Surrogate-model predictions

P21/m Ta2Se3(10-1) on Pmn21 Ag3AsS4(110); surrogate r2SCAN+rVV10 (remark: this method failed a lab check: work of separation); interface separation energy: 0.47 J m-2
Fd-3m SrPd2(111) on R-3c NdAlO3(10-11); surrogate r2SCAN+rVV10 (remark: this method failed a lab check: work of separation); interface separation energy: 1.44 J m-2
cubic cadmium selenide (110) deposited on cubic strontium oxide (100); surrogate r2SCAN+rVV10; interface separation energy: 0.51 J m-2
cubic trinickel silicide (100) deposited on orthorhombic Rb2PtS2(001); surrogate r2SCAN+rVV10 (remark: this method failed a lab check: work of separation); interface separation energy: 0.63 J m-2
hexagonal chromium aluminum carbide (10-10) deposited on cubic gold(110); surrogate r2SCAN+rVV10; interface separation energy: 2.23 J m-2
tetragonal trinickel phosphide (110) deposited on hexagonal YCo5(0001); surrogate r2SCAN+rVV10; interface separation energy: 3.45 J m-2
orthorhombic chromium monoboride (010) deposited on tetragonal dititanium nitride (110); surrogate r2SCAN+rVV10; interface separation energy: 5.43 J m-2
Fm-3m Ni(111) on Cmcm TiSi2(001); surrogate r2SCAN+rVV10; interface separation energy: 4.2 J m-2
Fd-3m Ca2Ta2O7(100) on Fm-3m CaTe(100); surrogate r2SCAN+rVV10; interface separation energy: 0.82 J m-2
cubic lithium(110) deposited on cubic LaRu2(110); surrogate r2SCAN+rVV10; interface separation energy: 1.88 J m-2
R-3m MoB2(10-14) on Pmmn RuB2(100); surrogate r2SCAN+rVV10; interface separation energy: 3.76 J m-2
tetragonal tantalum tetratelluride (100) deposited on hexagonal titanium monoselenide (10-10); surrogate r2SCAN+rVV10; interface separation energy: 1.01 J m-2
tetragonal dinickel boride (101) deposited on orthorhombic Nb3B4(001); surrogate r2SCAN+rVV10; interface separation energy: 5.06 J m-2
Re(0001) on B-ended MgB2(0001) (aluminium diboride structure); surrogate r2SCAN+rVV10 (remark: this method has passed no lab check, and failed one on pairs that react); work of interfacial separation per unit area: 6.03 J m-2
Pm-3m FeCo(110) on Aea2 Si2CN4(100); surrogate r2SCAN+rVV10 (remark: this method failed a lab check: work of separation); interface separation energy: 1.97 J m-2
cubic germanium telluride (110) deposited on rhombohedral copper aluminum oxide (01-12); surrogate r2SCAN+rVV10; interface separation energy: 0.64 J m-2
hexagonal palladium silicide (0001) deposited on orthorhombic AlInN2(010) [wurtzite (10-10)]; surrogate r2SCAN+rVV10 (remark: this method failed a lab check: work of separation); interface separation energy: 2.73 J m-2
cubic gadolinium antimonide (100) deposited on hexagonal Nb3S4(10-10); surrogate r2SCAN+rVV10; interface separation energy: 1.51 J m-2
cubic ZrMo2(110) deposited on hexagonal ruthenium(10-11); surrogate r2SCAN+rVV10; interface separation energy: 5.42 J m-2
Fm-3m Rh(100) on I-42m Cu2ZnGeS4(001); surrogate r2SCAN+rVV10 (remark: this method failed a lab check: work of separation); interface separation energy: 1.98 J m-2
rhombohedral boron suboxide (0001) deposited on monoclinic calcium dialuminate (100); surrogate r2SCAN+rVV10; interface separation energy: 1.81 J m-2
cubic thorium(100) deposited on cubic YbPd(111); surrogate r2SCAN+rVV10; interface separation energy: 2.98 J m-2
orthorhombic titanium monosilicide (210) deposited on cubic molybdenum(100); surrogate r2SCAN+rVV10; interface separation energy: 4.06 J m-2
P4132 Ta3Al2C(110) on Pnma SrGd2O4(001); surrogate r2SCAN+rVV10 (remark: this method failed a lab check: work of separation); interface separation energy: 2.02 J m-2